# ML estimates for known or invented materials

When the Zr₅Ge₃–ZnS(001) interface is calculated with ML-r²SCAN, the interfacial energy is -0.12 J/m2.

We ran ML-HSE on BiHoS₃ (space group R3c) (remark: 4f levels left out) and found that its predicted E_gap is 2.51 eV.

We ran ML-HSE on amorphous As₂Sb₁₈Te₈₀ (remark: a learned potential made the glass) and found that its predicted band gap Eg excluding band-tail states is 1.07 eV.

When a Pd₅Si(0001) slab (space group P6̄2m) is calculated with ML-r²SCAN, the r²SCAN adsorption energy of H is -0.61 eV.

We ran ML-r²SCAN on amorphous HfSiO₄ with a crystalline Sn₃Ir overlayer (remark: a learned potential made the glass; this method failed a lab check) and found that its effective workfunction Φ_eff is 4.51 eV.

We ran ML-r²SCAN on a neutral vacancy on the O sublattice in Ge₁₀K₆O₂₃ (space group Amm2) (under oxygen-rich conditions) and found that its defect formation enthalpy ΔHf is 2.70 eV.

When an AsMo₃Na₃O₁₃(101̄1) slab (space group R3̄m) is calculated with ML-r²SCAN, the surface formation energy is 0.40 J/m2.

When an Ir(100) contact to MoSSe monolayer (Se side down) is calculated with ML-r2SCAN+rVV10, the work of separation without relaxation is 1.59 J/m2.

When Br₆Li₄Sr (space group Cmcm) is calculated with ML-HSE, the predicted E_gap is 5.75 eV.

We ran an ML model of the study of a defect (r2SCAN+rVV10, against HSE06's band edges) on a vanadium substitutional on In in CdInPSe (space group R3m) (remark: further charges may be stable) and found that its formation energy of the defect with the Fermi level at mid-gap, under growth conditions that favour it is 1.45 eV.

When AlP0.5Sb0.5/In0.125Al0.5Ga0.375As0.25Sb0.75 on In0.9375Ga0.0625P(110) is calculated with ML-HSE06 with spin–orbit coupling (remark: this method failed a lab check), the VBO (AlP₀.₅Sb₀.₅ − In₀.₁₂₅Al₀.₅Ga₀.₃₇₅As₀.₂₅Sb₀.₇₅) is -0.71 eV.

We ran ML-r2SCAN+rVV10 with HSE06 band edges on a Mg substitutional on Ga in ordered GaSb₀.₂₅As₀.₇₅ (space group P4̄3m) (remark: further charges may be stable) and found that its (0/-) acceptor level above the valence band is 0.03 eV.

When the Mo₃P–Si(001) interface is calculated with ML-r2SCAN with HSE06 band edges (remark: this method failed a lab check), the electron injection barrier is 0.51 eV.

When Y3Al5O12 (space group Ia-3d) is calculated with ML-HSE, the predicted E_gap is 6.28 eV.

When K2AlSi5As7 (space group C2/m) is calculated with ML-r²SCAN, the electronic contribution to the dielectric constant from r2SCAN is 7.04.

When amorphous (La₂O₃)₀.₃₃₃(HfO₂)₀.₅₂(TiO₂)₀.₁₄₇ is calculated with ML-r2SCAN with HSE06's shift (remark: a learned potential made the glass; this method failed a lab check), the predicted E_Tauc is 4.71 eV.

When amorphous (SiO₂)₀.₆₅₆(ZnO)₀.₂₃₃(Na₂O)₀.₁₁₁ is calculated with ML-r2SCAN+rVV10 (remark: a learned potential made the glass), the elastic modulus (E) is 57 GPa.

When a Be substitutional on Al in spodumene (AlLiO₆Si₂) is calculated with ML-HSE (remark: further charges may be stable), the (0/-) acceptor level above the valence band is 1.19 eV.

When Cd₂Ni₃O₈ (space group C2/m) is calculated with ML-r2SCAN+U, the bulk modulus K is 165 GPa.

We ran ML-r²SCAN on a Mo₂W₂Zn₇(111) slab (space group C2/m) and found that its WF is 4.34 eV.

When monolayer BiOI on RhTe2 is calculated with ML-r2SCAN+rVV10, the work of separation without relaxation is 0.24 J/m2.

When an AlPdW₂(001) slab (space group P4/mmm) is calculated with ML-r²SCAN, the r²SCAN adsorption energy of F is -1.52 eV.

We ran ML-r²SCAN on CsGa₁₀MgO₁₆ (space group C2) and found that its heat of formation is -2.08 eV per atom.

When a PdSe₃Te(103̄) slab (space group P1̄) is calculated with ML-r2SCAN+rVV10, the surface formation energy is 0.30 J/m2.

We ran ML-r2SCAN with hybrid band edges on an amorphous Ta₀.₇In₀.₃O₂.₂/GaAs gate stack (remark: a learned potential made the glass; this method failed a lab check) and found that its conduction-edge offset (Ta₀.₇In₀.₃O₂.₂ minus GaAs) is 1.04 eV.

When DyK₃O₇Si₂ (space group P6̄c2) is calculated with ML-r²SCAN, the εs is 8.2.

We ran ML-r²SCAN on amorphous (Al₂O₃)₀.₅₁₂(SnO₂)₀.₂₇₉(GeO₂)₀.₁₇₁(Y₂O₃)₀.₀₃₉ (remark: a learned potential made the glass) and found that its static dielectric constant ε0 is 10.4.

We ran ML-HSE on O₈Sr₂Te₃ (space group C2/c) and found that its predicted E_gap is 4.86 eV.

We ran ML-HSE on SrYZrTaO4N2 (space group P21) and found that its optical dielectric constant is 5.27.

When amorphous Al81Si19 oxide is calculated with ML-r2SCAN+rVV10 (remark: a learned potential made the glass), the formation energy per atom is -3.16 eV per atom.

When a N₅YZr₄(101̄7) slab (space group R3̄m) is calculated with ML-r²SCAN, the WF is 2.39 eV.

When Bi₂CuGe₂MnO₁₀ (space group P1̄) is calculated with ML-r2SCAN+U, the effective hole mass is 5.4 m₀.